Estimates for ideal, clean interfaces

1. P63/mmc Os(0001) on Im-3m Na(100): ML-predicted r2SCAN+rVV10 work per unit area to separate the interface into two free surfaces 1.72 J/m2
2. film of HfSiS(001) on ZrGeO₄(001): ML-predicted r2SCAN+rVV10 (remark: this method failed a lab check: work of separation) work per unit area to separate the interface into two free surfaces 1.43 J/m2
3. film of VN(100) on TbAs(100): ML-predicted r2SCAN+rVV10 work per unit area to separate the interface into two free surfaces 1.28 J/m2
4. Imma BaAg2(011) on Pnma TiB(001): ML-predicted r2SCAN+rVV10 work per unit area to separate the interface into two free surfaces 2 J/m2
5. film of KTbS₂(101̄4) on PbO(100): ML-predicted r2SCAN+rVV10 work per unit area to separate the interface into two free surfaces 0.33 J/m2
6. Pm-3m YPd3(111) on P-62m TaN(10-10): ML-predicted r2SCAN+rVV10 work per unit area to separate the interface into two free surfaces 4.16 J/m2
7. film of Pt(111) on OsSi(100): ML-predicted r2SCAN+rVV10 (remark: this method failed a lab check: work of separation) work per unit area to separate the interface into two free surfaces 4.4 J/m2
8. film of Cr₃C₂(001) on CoAsS(100): ML-predicted r2SCAN+rVV10 (remark: this method failed a lab check: work of separation) work per unit area to separate the interface into two free surfaces 3.14 J/m2